Surrogate-model predictions

| Formula | Functional | Remark | Result |
|---|---|---|---|
| K(110) on α-MoB-structured WB(110) | estimated r2SCAN+rVV10 | this method has passed no lab check, and failed one on pairs that react | ideal work of separation (W_sep) 1.18 J/m2 |
| Cmcm BaPd(010) on P4/mmm MnPt(110) | estimated r2SCAN+rVV10 | - | separation work 1.72 J/m2 |
| hexagonal NbSi2(0001) deposited on orthorhombic SrZrO3(010) | estimated r2SCAN+rVV10 | this method failed a lab check: work of separation | separation work 1.73 J/m2 |
| Im-3m Fe(110) on Cmce KO(111) | estimated r2SCAN+rVV10 | this method failed a lab check: work of separation | separation work 0.52 J/m2 |
| D019 Ti3Al(10-10) deposited on hexagonal LiPd(10-11) | estimated r2SCAN+rVV10 | - | separation work 3.25 J/m2 |
| hexagonal LaZn5(0001) deposited on B2 NdCd(111) | estimated r2SCAN+rVV10 | - | separation work 2.66 J/m2 |
| Fd-3m Ge(110) on Pbam Ca2SnO4(101) | estimated r2SCAN+rVV10 | - | separation work 1.02 J/m2 |
| Pnma NiSi(011) on P4/mmm TiAl(001) | estimated r2SCAN+rVV10 | - | separation work 4.46 J/m2 |
| hexagonal Pt2Ge(10-10) deposited on β-Co(100) | estimated r2SCAN+rVV10 | - | separation work 4.1 J/m2 |
| C49 ZrSi2(001) deposited on cubic ZnTe(110) | estimated r2SCAN+rVV10 | this method failed a lab check: work of separation | separation work 0.75 J/m2 |
| cubic ZrRu(100) deposited on cubic AcH2(110) | estimated r2SCAN+rVV10 | - | separation work 2.39 J/m2 |
| cubic FeNi3(100) deposited on NaCl-type NaI(100) | estimated r2SCAN+rVV10 | this method failed a lab check: work of separation | separation work 0.66 J/m2 |
| Pm-3m HoRh(110) on Pm-3m Cu3Au(110) | estimated r2SCAN+rVV10 | - | separation work 3.05 J/m2 |
| I41/amd WB(112) on Fd-3m LaPt2(100) | estimated r2SCAN+rVV10 | - | separation work 3.02 J/m2 |
| cubic GaSb(110) deposited on cubic InP(100) | estimated r2SCAN+rVV10 | - | separation work 1.09 J/m2 |
| Pm-3m PrB6(111) on Fm-3m Ni(111) | estimated r2SCAN+rVV10 | - | separation work 3.05 J/m2 |
| cubic BaF2(110) deposited on cubic CsAu(110) | estimated r2SCAN+rVV10 | - | separation work 0.66 J/m2 |
| tetragonal Zr9S2(001) deposited on tetragonal Nb3Si2(100) | estimated r2SCAN+rVV10 | - | separation work 3.92 J/m2 |
| monoclinic Al2O3(100) deposited on tetragonal BaSrTi2O6(110) [perovskite (100)] | estimated r2SCAN+rVV10 | - | separation work 1.93 J/m2 |
| face-centered cubic Pt(111) deposited on orthorhombic perovskite LaCrO3(110) | estimated r2SCAN+rVV10 | this method failed a lab check: work of separation | separation work 1.41 J/m2 |
| tetragonal YSi2(103) deposited on rhombohedral LaCuO2(01-12) | estimated r2SCAN+rVV10 | this method failed a lab check: work of separation | separation work 1.09 J/m2 |
| cubic HfRu(100) deposited on cubic GaAs(110) | estimated r2SCAN+rVV10 | this method failed a lab check: work of separation | separation work 2.95 J/m2 |
| cubic BaSe(100) deposited on trigonal MgAl2C2(10-11) | estimated r2SCAN+rVV10 | - | separation work 0.57 J/m2 |
| FeB-type ZrGe(010) deposited on hexagonal C(0001) | estimated r2SCAN+rVV10 | - | separation work 0.7 J/m2 |